A fitted model's guesses for possibly hypothetical materials:

ML-DFT-r2SCAN predicts that a (01-12)-oriented surface of trigonal C7In4Si4 (P-3m1, #164) has a valence band maximum below the vacuum level of 4.50 eV. ML-r²SCAN+rVV10 predicts that the PdTe2/1L MoSe2 junction has an unrelaxed W_sep of 0.29 J m-2. ML-DFT-r2SCAN predicts that trigonal Cd5SSe4 (P3m1, #156) has a total (electronic + ionic) dielectric constant of 9.6. ML-r²SCAN+rVV10 predicts that amorphous hafnium-carbon-hydrogen (42 at.% Hf, 50 at.% C and 8 at.% H, 2.423 g/cc) (remark: a learned potential made the glass) has a formation energy per atom of -0.47 eV/atom. ML-r²SCAN with HSE06 band edges predicts that Co on Ca's site in Sr3CaO4 (Cmmm) (remark: further charges may be stable) has a (+1/0) level relative to the valence band maximum of 1.64 eV. ML-DFT-r2SCAN predicts that the (101) surface of Ga2SiSe (I-42d) has a specific surface energy of 0.79 J m-2. ML-HSE06 + spin-orbit coupling gives the interface of InP with Zn0.25Cd0.75Se on InP(001) (remark: this method failed a lab check) a band offset CBM(Zn0.25Cd0.75Se) − CBM(InP) of -0.19 eV. ML-DFT-r2SCAN predicts that monoclinic Ca8Fe3Ir2La8Ru3 (Cm, #8) has a modulus of rigidity of 16.6 GPa. ML-r²SCAN+rVV10 predicts that amorphous gallium-selenium (59 at.% Ga and 41 at.% Se) (remark: a learned potential made the glass) has a Young's modulus of 56 GPa. ML-DFT-HSE06 predicts that orthorhombic intermetallic Cr2CoRh (Pmmm, #47) has an estimated band gap of 0.00 eV. ML-DFT-HSE06 gives a Mg dopant on a Ga site (Mg_Ga) in cubic gallium monoarsenide (GaAs) (F-43m, #216) (remark: further charges may be stable) a (0/−1) level relative to the valence band maximum of 0.02 eV. ML-DD-RSH-CAM predicts that antisite Sc on the Ca sublattice (Sc_Ca) in monoclinic calcium scandium oxide (CaSc2O4) (P21/c, #14) (remark: further charges may be stable) has a (+1/0) level relative to the valence band maximum of 5.97 eV. ML-G0W0 with spin-orbit coupling predicts that HfTiSe2S2 (P21) has an estimated band gap of 0.99 eV. ML-r²SCAN+rVV10 gives orthorhombic Ca3GeS4Se5 (Cmc21, #36) an effective mass of holes of 1.41 mₑ. ML-DFT-r2SCAN gives SiAg9Ge2Se9S3 (Cm) a formation enthalpy of -0.23 eV/atom. an ML model of a learned potential gives amorphous Si19.3Ti9.5Ta3.9O67.3 a density (d) of 3.16 g/cm³.